- Sn4TeSe3 [Pm]: ML-hybrid DFT (HSE06) estimated band gap Eg 0.69 eV
- LiSF5 [Pnma]: ML-DFT (r2SCAN) E_form -2.18 eV/atom
- interface between Sc(0001) and MoB(112) (α-MoB structure): ML-r²SCAN+rVV10 (remark: this method failed a lab check) work of interfacial separation per unit area 4.16 J/m2
- K2MnI5 [P4/mmm]: ML-hybrid DFT (HSE06) estimated band gap Eg 0.03 eV
- MoWSi glass (atomic ratio Mo:W:Si = 63:31:6): ML-DFT (r2SCAN) (remark: a learned potential made the glass) formation energy E_f 0.30 eV/atom
- F-43m AlSb(110)/I4/mcm KN3(001): ML-r²SCAN+rVV10 with HSE06 band edges VBO (AlSb relative to KN3) 2.57 eV
- cesium lead bromide (CsPb2Br5) [I4/mcm], (110)-oriented surface: ML-r²SCAN+rVV10 γ_surf 0.27 J/m2
- In2VCuF8 [Cm]: ML-r²SCAN+U+rVV10 (remark: without LO-TO splitting) highest Γ-point phonon frequency 555 cm^-1